Neural-network predictions for real and hypothetical materials (not simulated directly)

We ran ML-DD-r2SCANH with spin-orbit coupling on Mg₃ScMn₂AgTe₇ (I4̄2m, No. 121) and found that its DD-r²SCANH direct–fundamental gap difference Eg,dir − Eg is 0.075 eV.

We ran ML-r2SCAN on YHfNb2Ga10Sn2 (P63mc) and found that its Young's modulus (Y) is 162 GPa.

We ran ML-r2SCAN on TaAg₄Zn₅ (P4/mmm, No. 123) and found that its imaginary part of the interband dielectric function at 1.5 eV is 17.7.

When Al₂HfSe₅ (Cmcm, No. 63) is calculated with ML-r2SCAN+rVV10, the hole eff. mass (c direction) is 1.08 m0.

We ran ML-r2SCAN shifted to the HSE06 gap on tetragonal double perovskite Ba₂HoTaO₆ and found that its refractive index extrapolated to infinite wavelength is 2.01.

When Ni₆PtSn (Fm3̄m, No. 225) is calculated with ML-r2SCAN, the reflectivity for light of wavelength 650 nm is 67.6 %.

When BiMg₂MnO₆ (Cmcm, No. 63) is calculated with ML-r2SCAN+U, the spacing between the uppermost valence band and the next one of like spin is 0.008 eV.

When NiMn₂Pt₃(PO₄)₆ (R3, No. 146) is calculated with ML-r2SCAN+U, the vibrational contribution to the free energy at 1000 K is -161 meV per atom.

When C₂H₆Pb₃I₆N₂O₂ (Pnnm, No. 58) is calculated with ML-r2SCAN+rVV10 shifted to the HSE06 gap, the photon energy hν at the 1 per micron onset of direct absorption is 3.29 eV.

We ran ML-r2SCAN on the (113) surface of Ga2AsP (P-4m2) (from the bulk band edges) and found that its E_vac − E_CBM is 3.74 eV.

When C₄H₆ZnO₆ (P2₁/c, No. 14) is calculated with ML-r2SCAN+rVV10, the Poisson's coefficient ν is 0.284.

When BiSbF₈ (P2₁/m, No. 11) is calculated with ML-DD-r2SCANH, the DD-r²SCANH direct–fundamental gap difference Eg,dir − Eg is 0.038 eV.

When YIn₂FeSb₄O₁₂ (Imma, No. 74) is calculated with ML-r2SCAN+U, the largest phonon band gap is 11 1/cm.

We ran ML-r2SCAN on Ca2ZrFe2B3Ru (P-3m1) and found that its minimum plasma frequency is 1.01 eV.

We ran ML-r2SCAN on Cu2CdGeSe2S2 (Pmn21) and found that its binding energy E_pol of a hole polaron is 12.8 meV.

We ran ML-r2SCAN on Hf₆ZnIn (P4/mmm, No. 123) and found that its ρ0λ along the best axis is 15.3 ×10⁻¹⁶ Ω m².